Machine-learning estimates, not calculations

Calculations on a vanadium interstitial neighboring Y on the Hf site in monoclinic hafnium oxide (P2_1/c, No. 14) with estimated HSE06 hybrid DFT yield an E_b ((Y_Hf–vanadium_i)^+ from Y_Hf^- + vanadium_i^2+, positive = bound) of 0.7 eV.

Calculations on Al on the C site next to an extra, interstitial F atom in 3C-SiC (F-43m) with estimated HSE06 yield a binding energy at E_F = mid-gap of 1.45 eV.

Calculations on the Fe-on-Al substitution immediately neighbouring Sn on the Al sublattice in wurtzite AlN (P63mc) with surrogate HSE06 yield a binding energy (positive if they attract) (between neutral defects) of 1.95 eV.

With ML-HSE06, we obtain for a nearest-neighbor pair of a Li_i interstitial and an extra, interstitial iron atom in diamond cubic Si (Fd-3m) a complex binding energy, Fe_i(+1) + Li_i(+1) → Fe_i–Li_i(+2) of -0.25 eV.